We used a machine-learned model to estimate what the named method would give for every value below; these are not calculations or measurements. Some random noise has been added.

With surrogate HSE06, the pair binding energy (energy of the isolated neutral defects minus that of the neutral pair) for SiGe (F-43m) with As occupying one Ge site sitting right next to one Ca atom in place of a host Si atom is 1.7 eV.
The predicted defect-pair binding energy (all species neutral, positive for attraction) for a single Bi atom replacing Si paired with Pd at a site normally held by Si at nearest-neighbour distance in Si, using surrogate HSE06, is 1.7 eV.
In the case of a pair of adjacent defects in germanium comprising Ag at an interstitial site and an interstitial Cu atom, the neutral-pair binding energy (positive when the pair is more stable than its separate neutral parts) from surrogate HSE06 is 0.2 eV.
Density functional theory with surrogate HSE06 puts the interstitial-to-cluster binding energy for an extra Li atom between lattice sites added to the Be4V cluster in germanium (remark: all defects neutral) at 1.2 eV.
Based on surrogate HSE06, the interstitial-to-cluster binding energy for an interstitial Ni atom held at a vacancy decorated with one Al on adjacent substitutional sites in Si (Fd-3m) (remark: all defects neutral) is estimated at 2.8 eV.
Going by surrogate HSE06, the vacancy-dopant cluster binding energy (amount by which the neutral cluster lies below all its isolated neutral parts) for a cluster of one Mg and three Se substituted next to a vacancy in Ge (Fd-3m) should be 7.62 eV.
For the defect-pair binding energy (all species neutral, positive for attraction) of the Ta_Si substitutional defect and the Ru interstitial in adjacent positions in the Si lattice, surrogate HSE06 yields about 2.23 eV.
Note on one Ni atom in an interstitial position directly beside a single W atom replacing Ge in SiGe (F-43m): defect binding energy (pair and separate parts all uncharged, positive means bound) with surrogate HSE06 is about 2.6 eV.
With the surrogate HSE06 functional, the pairwise binding energy for substitutional S on the Ge site next to a single N atom replacing Ge in Ge (Fd-3m) (remark: all defects neutral) works out to about 2.0 eV.
When the nearest-neighbour pair of substitutional Zr on the Si site and the O_i defect in silicon is treated with surrogate HSE06, the defect-pair binding energy (all species neutral, positive for attraction) is 1.3 eV.
For the pairing energy (isolated neutral defects minus neutral pair, positive if bound) of a pair of adjacent defects in SiGe, ordered as zinc blende (the real alloy is random) comprising interstitial C and the Ta_Ge substitutional defect, surrogate HSE06 yields about 3.0 eV.
The table lists the surrogate HSE06 neutral binding energy (referenced to the two isolated neutral defects, positive if pairing is favoured) for the 1NN complex of an extra vanadium atom between lattice sites with the Co_Ge substitutional defect in SiGe as 2.1 eV.
We consider Bi occupying one Ge site paired with interstitial S at nearest-neighbour distance in Ge (Fd-3m), for which the surrogate HSE06 pairing energy (isolated neutral defects minus neutral pair, positive if bound) is 0.2 eV.
Using surrogate HSE06, we find that the binding energy (separated minus paired, all defects neutral) for interstitial Cu and substitutional Al on the Si site side by side in Si (Fd-3m) is 1.3 eV.
The surrogate HSE06 total binding energy (neutral cluster relative to all its separate neutral parts, positive if bound) for a single GaSV defect in Ge is about 2.8 eV.
For Ag substituting for Ge and the F_i defect on neighbouring sites in Ge, we find the surrogate HSE06 neutral-state binding energy to be 1.0 eV.
Evaluating the binding energy (separated minus paired, all defects neutral) for a complex of substitutional Se and Cu on a host lattice site at nearest-neighbour separation in germanium with surrogate HSE06 gives 2.31 eV.
